crystal, symmetry, method, plasmonic FOM (−Re ε/Im ε) at 633 nm
Ca5In2Sb8Pd3, #12, ML-r2SCAN, 0.04
Ti6AsTe2, #189, ML-r2SCAN, 0.16
La3Y3PS5, #12, ML-r2SCAN, 1.04
Pd-Cu-Zn compound Pd4CuZn3, #166, ML-r2SCAN, 0.51
La-Be-In compound La2Be4In3, #64, ML-r2SCAN, 0.13
LaYCo3, Cmcm, ML-r2SCAN, 0.01
BaAlSnF (barium aluminum tin fluoride), #129, ML-r²SCAN+rVV10, 0.03
Fe-Co-Ga compound FeCo2Ga3, #123, ML-r2SCAN, 0.03